Surrogate-model predictions

Fm-3m SnTe(100) on Pm-3m Mg3NF3(100) by ML-r2SCAN+rVV10 -> ideal work of separation (W_sep) 0.5 J/m²
Fm-3m Cu(100) on F-43m CuCl(100) by ML-r2SCAN+rVV10 (remark: this method failed a lab check: work of separation) -> ideal work of separation (W_sep) 1.3 J/m²
I4/mcm Ta2Ni(211) on Fm-3m Ir(100) by ML-r2SCAN+rVV10 -> ideal work of separation (W_sep) 6.9 J/m²
P2_12_12_1 Ag2GeO3(010) on Immm Na2PtO2(011) by ML-r2SCAN+rVV10 -> ideal work of separation (W_sep) 1 J/m²